Estimated by a model fitted to DFT

{"formula": "RbLuS2(0001) covered by PtS(100)", "xc": "estimated r²SCAN+rVV10", "work of separation [J/m²]": 0.7}